# ML estimates for known or invented materials

ML-r²SCAN+rVV10 predicts that amorphous Ga₀.₅₆Nb₀.₃₈Hf₀.₀₆Ox (remark: a learned potential made the glass) has a Young's modulus of elasticity of 88 GPa.
ML-r2SCAN meta-GGA predicts that cubic PtCuSi (F4̄3m, cubic) has a ρ(300 K) of 10.2 μΩ cm.
ML-r²SCAN+rVV10 gives MnI₂ (2L) (remark: this method failed a lab check) a work of adhesion of 0.198 J m⁻².
ML-r2SCAN meta-GGA predicts that triclinic CaNbZn₄Cu₃Pd₄ (P1, triclinic) has a compression modulus of 125 GPa.
ML-r2SCAN meta-GGA gives trigonal NaSn₂BTe₂ (P3̄m1, trigonal) an E_f of -0.23 eV/atom.
ML-r2SCAN meta-GGA predicts that orthorhombic NaPt₂Ag (Pnma, orthorhombic) has a predicted VBM–CBM gap of 0.00 eV.
ML-r²SCAN+rVV10 predicts that a neutral Te vacancy in HfSnTe4 (Cmc21) (Te-rich) has a formation enthalpy of 1.35 eV.
ML-r2SCAN meta-GGA gives cubic PtGa₂ (Fm3̄m, cubic) a plasma frequency of 8.51 eV.
ML-r²SCAN+U gives CaHf(AsO4)(OH) (P212121) a predicted VBM–CBM gap of 4.67 eV.
ML-r2SCAN meta-GGA gives the (0001) surface of SrPd3 (P63/mmc) a vacuum work function of 2.54 eV.
ML-DFT (PBEsol) predicts that Si3Cu (Pm-3m) has a ρ(300 K) of 9.0 μΩ cm.
ML-r²SCAN, quasi-harmonic to first order predicts that orthorhombic ScZn₃SbRh₆O₁₆ (Pnma, orthorhombic) has a mean linear thermal expansion coefficient at room temperature from r2SCAN of 5.1 ppm/K.
ML-r²SCAN+rVV10 gives amorphous Ge–As–Se–S (4 at.% Ge, 41 at.% As, 41 at.% Se and 14 at.% S) (remark: a learned potential made the glass) an E_form of -0.05 eV/atom.
ML-r2SCAN meta-GGA gives orthorhombic ZnAgMo₂P₄ (Pbca, orthorhombic) a plasma frequency of 2.78 eV.
ML-r2SCAN meta-GGA gives the (103) surface of Ca2AlO4 (I4/mmm) a vacuum work function of 5.82 eV.
ML-r²SCAN with HSE06 band edges gives K at the Ba position in orthorhombic Ba₂Si₅N₈ (Pmn2₁, orthorhombic) (at the chemical potential limit most favorable to the defect) (remark: further charges may be stable) a formation energy with the Fermi level at midgap of 0.02 eV.